Note: every value here is a machine-learned estimate of the named method's result; none was calculated or measured. Some random noise has been added.

The surrogate r²SCAN functional places the segregation energy per atom (most stable interface position minus a position inside the semiconductor) for a substitutional P atom at the boundary between Si(111) and a film of ScNiSi (remark: an idealized interface) at -1.9 eV.
For the interface segregation energy for the Zr5Ge3/Ge(110) heterointerface hosting one Fe atom in an interstitial position (remark: an idealized interface), the surrogate r²SCAN value is -3.3 eV.
Entry for interstitial Li next to interstitial Ni in 3C-SiC (F-43m): surrogate HSE06 association energy (isolated defects minus complex) for neutral defects = 1.02 eV.
The surrogate HSE06 prediction for the association energy for neutral pair from neutral constituents (positive = bound) of a defect pair of a substitutional P impurity at the Si site and a S interstitial (P_Si–S_i) in zinc-blende Si0.5Ge0.5 (#216, ordered mixed crystal) is 0.8 eV.
Note that the surrogate HSE06 total neutral-cluster binding energy for the dopant-decorated vacancy ZnP3V in diamond-cubic germanium is 5.2 eV.
Within the surrogate r²SCAN approximation, the dopant segregation energy for the Au/SiGe(100) heterointerface hosting substitutional Ga (remark: an idealized interface) takes the value about -0.5 eV.
Method: surrogate HSE06; property: pair binding energy (energy of the isolated neutral defects minus that of the neutral pair); structure: vanadium substituting for Mo as a nearest neighbour of Hf at a site normally held by Mo in monolayer MoSe2; value: 0.5 eV.
The defect-pair binding energy (all species neutral, positive for attraction) that surrogate HSE06 assigns to the 1NN complex of substitutional Si on the S site with an adsorbed Zr atom in monolayer WS2 is 2.81 eV.
The surrogate HSE06 value of the Eb for neutral pair from neutral constituents (energy cost of separating the pair) for As on Si's site next to Ru on Si's site in zinc-blende SiGe (F-43m, an ordered alloy) is 1.15 eV.
Result for substitutional Fe next to interstitial Pt in Si, surrogate HSE06 level, Eb (neutral pair from neutral constituents, positive if bound): about 1.81 eV.
The predicted cumulative binding energy for a vacancy decorated with one Sb and three Zn on adjacent substitutional sites in diamond cubic Si (remark: all defects neutral), using surrogate HSE06, is 7.7 eV.
Surrogate r²SCAN+rVV10 impurity-modified work of separation for Al(111)/antifluorite-type Li2O(111) with 6.3e14 atoms/cm² of Cl between film and substrate (remark: this method failed a lab check: a work of adhesion's change between two substrates): 0.4 J/m2.
